| compound | space group | case | method | result |
|---|---|---|---|---|
| intermetallic Co8Pt3 | I4/mmm, tetragonal | - | ML-r2SCAN meta-GGA | lowest plasma frequency 5.19 eV |
| La4Co3MoO12 | P21/m | - | ML-r²SCAN shifted to the HSE06 gap | efficiency of an ideal solar cell 0.5 μm thick by direct absorption 7.6 % |
| CdInAlSe4 (cadmium indium aluminum selenide) | I-4, tetragonal | (100) slab | ML-r²SCAN+rVV10 | predicted gap at face 1.29 eV |
| intermetallic PdNiPtZn | P4mm, tetragonal | - | ML-r2SCAN meta-GGA | permittivity at 633 nm (ε1) -8.3 |
| TaVMo2B4 (tantalum vanadium molybdenum boride) | Pm, monoclinic | - | ML-r2SCAN meta-GGA | reflectance (633 nm) 54.2 % |
| Mg2Po3O8 | C2/c, monoclinic | T = 300 K | ML-r2SCAN meta-GGA | median speed (heat carriers) 2.01 km/s |
| Sc5Ga2Si (scandium gallium silicide) | I4/mcm, tetragonal | - | ML-r2SCAN meta-GGA | states at the Fermi level 0.73 per eV per atom |
| MgAg5Fe6 | Immm | - | ML-r2SCAN meta-GGA | interband ε2 (1 eV) 27.9 |
| AlOI | Pca21 | - | ML-r²SCAN+rVV10 shifted to the HSE06 gap | refractive index at 589 nm (along c) 2.00 |
| Ag3GaTe3 (silver gallium telluride) | P21/c, monoclinic | - | ML-r²SCAN shifted to the HSE06 gap | predicted onset above band gap 0.151 eV |
| RbCa2Br5 (rubidium calcium bromide) | I4/mcm, tetragonal | - | ML-r²SCAN+rVV10 shifted to the HSE06 gap | onset of direct absorption at 1 per μm 5.78 eV |
| MgCdS2 (magnesium cadmium sulfide) | P3m1, trigonal | - | ML-r2SCAN meta-GGA | elastic constant (C12) 50 GPa |
| intermetallic Ti3Rh2Ir | Cmmm, orthorhombic | - | ML-r2SCAN meta-GGA | daylight through a 10 nm film 20.0 % |
| La2Pd3PtAs4 (lanthanum palladium platinum arsenide) | P-4m2, tetragonal | - | ML-r2SCAN meta-GGA | resistivity times mean free path along worst axis 42.4 ×10⁻¹⁶ Ω m² |
| Tb4Pd2C3 (terbium palladium carbide) | P2/m, monoclinic | - | ML-r2SCAN meta-GGA | elastic constant (C66) 37.8 GPa |
| intermetallic SrYZn10 | Pmmm, orthorhombic | - | ML-r2SCAN meta-GGA | reflectance (633 nm) 56.0 % |
| SrMnF4 (strontium manganese fluoride) | Cmcm, orthorhombic | (010) slab | ML-r²SCAN+U | predicted gap at face 3.62 eV |
| VMoGe3 (vanadium molybdenum germanide) | Cmcm, orthorhombic | - | ML-r2SCAN meta-GGA | elastic constant (C66) 128.2 GPa |
| intermetallic YAuZn2Al | Imm2, orthorhombic | - | ML-r2SCAN meta-GGA | width of hyperbolic range 0.000 eV |
| C46F26Br6 | P-1, triclinic | - | ML-r²SCAN+rVV10 shifted to the HSE06 gap | refractive index at 589 nm 2.12 |
| SrFe2Nb4O14 | P-1, triclinic | - | ML-r²SCAN+U and HSE06 | strongest infrared line's intensity 3855 km/mol |
| CaNi2O3(O2) | Pmmn | - | ML-r²SCAN+U | Debye temperature 445 K |
| DyAg6BiSb2 (dysprosium silver bismuth antimonide) | P-3m1, trigonal | - | ML-r2SCAN meta-GGA | interband ε2 (0.75 eV) 22.8 |
| MgCrB4 (magnesium chromium boride) | Pbam, orthorhombic | - | ML-r2SCAN meta-GGA | universal anisotropy index 0.42 |
| Pnnm PtGe2(101)/P21212 Pd7Se4(110) | - | - | ML-r²SCAN+rVV10 | contact potential -0.28 eV |
| Pb3Ni3TeO14P2 | P321, trigonal | - | ML-r2SCAN meta-GGA | elastic constant (C13) 68 GPa |
| Sr4Sb2O | I4/mmm, tetragonal | (101) slab, from the bulk band edges | ML-HSE06 hybrid DFT | electron affinity 1.08 eV |
| Ca3PtIn3Ge2 (calcium platinum indium germanide) | P-62m, hexagonal | - | ML-r2SCAN meta-GGA | elastic constant (C33) 126 GPa |
| InTlSe2 (indium thallium selenide) | I-42d, tetragonal | - | ML-r²SCAN+rVV10 | vibrational free energy (298 K) -73 meV/atom |
| Ga7Cr14Be3Y7GeS47 | P21/m, monoclinic | - | ML-r2SCAN meta-GGA | vibrational free energy (600 K) -98 meV/atom |
| MgNiGa2 | P4/mmm | - | ML-r2SCAN meta-GGA | elastic constant (C33) 115 GPa |
| YTa3C2 | P-3m1 | - | ML-r2SCAN meta-GGA | resistivity times mean free path along worst axis 39.7 ×10⁻¹⁶ Ω m² |